Estimated by a model fitted to DFT

film of D03-ordered triiron aluminide (100) on tetragonal diplatinum silicide (101) by ML-estimated r2SCAN+rVV10 -> work of separation 3.5 J/m^2
film of trigonal hafnium disulfide (0001) on cubic Li2AgSb (110) by ML-estimated r2SCAN+rVV10 -> work of separation 0.6 J/m^2
film of tetragonal dizirconium silicide (101) on titanium disilicide (010) (Cmcm) by ML-estimated r2SCAN+rVV10 -> work of separation 3.3 J/m^2
F-43m BN(110) on F-43m ScPtSb(100) by ML-estimated r2SCAN+rVV10 -> work of separation 0.9 J/m^2
film of rhombohedral Sr3P2O8 (0001) on rhombohedral KPrTe2 (0001) by ML-estimated r2SCAN+rVV10 -> work of separation 0.5 J/m^2
film of cubic lanthanum antimonide (100) on rutile-type ruthenium dioxide (101) by ML-estimated r2SCAN+rVV10 -> work of separation 1.6 J/m^2
film of cubic rubidium telluride (111) on rhombohedral chromium(III) chloride (0001) by ML-estimated r2SCAN+rVV10 -> work of separation 0.2 J/m^2
film of γ-Ni (100) on rhombohedral antimony (01-15) by ML-estimated r2SCAN+rVV10 -> work of separation 2.3 J/m^2
film of orthorhombic germanium monosulfide (100) on rhombohedral KLaO2 (0001) by ML-estimated r2SCAN+rVV10 -> work of separation 0.2 J/m^2
Fm-3m VN(100) on Pm-3m Ti3InN(100) by ML-estimated r2SCAN+rVV10 -> work of separation 4.8 J/m^2
film of cubic praseodymium dihydride (110) on hexagonal Hf5Ge3 (10-10) by ML-estimated r2SCAN+rVV10 -> work of separation 2.3 J/m^2
P4/mmm CoPt(100) on P63/mmc VP(10-10) by ML-estimated r2SCAN+rVV10 -> work of separation 3.3 J/m^2